hexagonal tungsten mononitride (0001) deposited on hexagonal zirconium diboride (10-11) by ML-r²SCAN+rVV10 (remark: this method failed a lab check) -> work per unit area to separate the interface into two free surfaces 5.3 J/m²
(01-14) In7Ni9Rb2 surface (P-3m1) by ML-DFT (r2SCAN) -> E_ads(F) from r2SCAN -1.5 eV
La3Sc2GaGe6 (I4mm) by ML-DFT (r2SCAN) -> elastic shear modulus 35 GPa
Y4Ba3O9 (R3) by ML-DFT (r2SCAN) -> r2SCAN electronic dielectric constant 3.9
I41md NbP(101) on P63/mmc Na3As(0001) by ML-r²SCAN+rVV10 (remark: this method failed a lab check) -> work per unit area to separate the interface into two free surfaces 1.1 J/m²
(111) Ra3Ca surface (Pm-3m) by ML-DFT (r2SCAN) -> work function φ 2.5 eV
amorphous Al49Si33La18 oxide by an ML model of a learned potential -> density 3.4 g/cc
beryllium in iridium at 650 K by ML-DFT (r2SCAN) -> GB segregation free energy -0.7 eV
Ag3CuGaZn3 (P4/mmm) by ML-DFT (r2SCAN) -> plasma frequency 8.2 eV
amorphous Nb0.6Al0.22Ta0.18O2.28 by ML-r²SCAN+rVV10 (remark: a learned potential made the glass) -> formation energy -2.9 eV atom⁻¹
GdS2H (R-3m) by ML-r²SCAN+rVV10 -> elastic shear modulus 13 GPa
HgTmCsS3 (Cmcm) by ML-r²SCAN+rVV10 -> effective mass (holes) 1.0 m_e